Surrogate-model predictions

Crystal & Theory & Remark & Work of separation [J/m²] \\
\hline
TmTl(111)/CaMg2Bi2(0001) interface & ML-r2SCAN+rVV10 & this method failed a lab check: work of separation & 1.3 \\
Fd-3m LaRh2(111) on Pm-3m YMg(111) & ML-r2SCAN+rVV10 & - & 3.3 \\
Th(111)/ZrB2(10-11) interface & ML-r2SCAN+rVV10 & - & 3 \\
Rh(111)/Nb3Te(111) interface & ML-r2SCAN+rVV10 & - & 4.9 \\
TaIr3(110)/YSF(10-10) interface & ML-r2SCAN+rVV10 & this method failed a lab check: work of separation & 1.8 \\
Os(0001)/BeSe(111)A interface & ML-r2SCAN+rVV10 & this method failed a lab check: work of separation & 2 \\
MgBr2(0001)/RbHoS2(11-20) interface & ML-r2SCAN+rVV10 & - & 0.2 \\
P4/mmm MnPt(001) on F-43m CdTe(100) & ML-r2SCAN+rVV10 & this method failed a lab check: work of separation & 1.3 \\
Ta2Se(001)/HfRu(100) interface & ML-r2SCAN+rVV10 & - & 2.5 \\
V(110) on a rhenium trioxide-type ReO3(110) substrate & ML-r2SCAN+rVV10 & this method has passed no lab check, and failed one on pairs that react & 3.8 \\
Pnma IrSi(010) on C2/m Pt3Si(110) & ML-r2SCAN+rVV10 & - & 3.6 \\
I4/mmm In(101) on Fm-3m CdO(100) & ML-r2SCAN+rVV10 & this method failed a lab check: work of separation & 1 \\
MnSb(10-10)/Zr5Si3(10-11) interface & ML-r2SCAN+rVV10 & - & 2.3 \\
PtIn2(111)/Sr3GaN3(0001) interface & ML-r2SCAN+rVV10 & this method failed a lab check: work of separation & 1.6 \\
Sn(100) on a C(110) (diamond type) substrate & ML-r2SCAN+rVV10 & this method failed its lab check & 2.3 \\
I4/mcm Co2B(110) on P42/nmc ZrO2(101) & ML-r2SCAN+rVV10 & this method failed a lab check: work of separation & 2 \\
ScAl3(111)/hexagonal NbN(10-12) interface & ML-r2SCAN+rVV10 & - & 3.3 \\
Ti3InN(111)/TiC(100) interface & ML-r2SCAN+rVV10 & - & 3.2 \\
Pt(100)/BaSb2O6(10-12) interface & ML-r2SCAN+rVV10 & this method failed a lab check: work of separation & 1.5 \\
FeP2(101)/YNiSb(100) interface & ML-r2SCAN+rVV10 & - & 2.4 \\
Cmcm HfSi2(021) on P63/mmc Lu(10-10) & ML-r2SCAN+rVV10 & - & 3.6 \\
SnO2(110)/ErAuSn(110) interface & ML-r2SCAN+rVV10 & - & 2.2 \\
Ni5Ge3(110)/Zr(10-10) interface & ML-r2SCAN+rVV10 & - & 4.3 \\
TiSe2(0001)/Hf(10-10) interface & ML-r2SCAN+rVV10 & - & 2.3 \\